compound	symmetry	system	method	remark	transition level above valence band (0/-1) [eV]
orthorhombic WLa₂O₆	P2₁2₁2₁	tungsten-site rhodium (Rh_W)	ML-r²SCAN with HSE06 band edges	further charges may be stable	1.5
orthorhombic Cd₂HgTe₃	Cmc2₁	mercury-site lithium (Li_Hg)	ML-HSE06	further charges may be stable	0.0
orthorhombic SiSe₂	Ibam	selenium-site chlorine (Cl_Se)	ML-HSE06	further charges may be stable	2.0
monoclinic Cs₃YP₂O₈	P2₁	yttrium-site gold (Au_Y)	ML-HSE06	further charges may be stable	2.0
orthorhombic MgSe₂O₅	Pbcn	magnesium-site copper (Cu_Mg)	ML-r²SCAN with HSE06 band edges	further charges may be stable	2.9
Ba5Ga2Sb6	Pbam	Cr on Sb's site	ML-r²SCAN+rVV10 with HSE06 band edges	further charges may be stable	0.3
orthorhombic USrO₄	Pbcm	oxygen vacancy (V_O)	ML-DD-RSH-CAM	further charges may be stable	4.3
tetragonal GeSi₁₅S₃₂	I4̄	silicon vacancy (V_Si)	ML-r²SCAN+rVV10 with HSE06 band edges	further charges may be stable	2.1
orthorhombic GaF₃	Cmcm	fluorine vacancy (V_F)	ML-HSE06	further charges may be stable	6.1
cubic Al₃InN₄	P4̄3m	nitrogen-site carbon (C_N)	ML-HSE06	further charges may be stable	1.6
CdAl2Te4	I-4	Li on Cd's site	ML-r²SCAN+rVV10 with HSE06 band edges	further charges may be stable	0.2
tetragonal AlGaP₂	P4̄m2	gallium-site magnesium (Mg_Ga)	ML-r²SCAN with HSE06 band edges	further charges may be stable	0.1